Estimates for ideal, clean interfaces

Crystal  Functional  Remark  Work of separation [J/m²]
P4132 Mo3Al2C(100) on I4/mmm Pt2Si(101)  ML-r2SCAN+rVV10  -  3.3
Fd3̄m PrMg₂(111)/Pm3̄m VRh₃(111) stack  ML-r2SCAN+rVV10  -  3.3
C2/m TiO(201̄)/Fm3̄m Yb(100) stack  ML-r2SCAN+rVV10  -  1.4
Pbam Y₄C₅(010)/P6₂22 NbSi₂(101̄0) stack  ML-r2SCAN+rVV10  -  3.5
Pnma ZrPtGe(100)/Fm3̄m ThGe(100) stack  ML-r2SCAN+rVV10  -  2.5
Fm-3m Cu(111) on I-4 Ni3P(101)  ML-r2SCAN+rVV10  -  3.3
I4/mcm Zr₂Ni(110)/P6̄m2 NbN(101̄0) stack  ML-r2SCAN+rVV10  -  3.7
R3m RbIO₃(112̄0)/Pm3̄m RbHgF₃(100) stack  ML-r2SCAN+rVV10  -  0.6
Fm3̄m Co(100)/P6₃/mmc Hf₂S(0001) stack  ML-r2SCAN+rVV10  -  4.5
Fm3̄m Co₂FeAl(111)/Pm3̄m Ti₃AlN(111) stack  ML-r2SCAN+rVV10  -  4.7
Co(0001) on Ta₂C(011̄2)  ML-r2SCAN+rVV10  this method has passed no lab check, and failed one on pairs that react  4
I-42d CuGaS2(103) on Pnnm FeAs2(010)  ML-r2SCAN+rVV10  -  1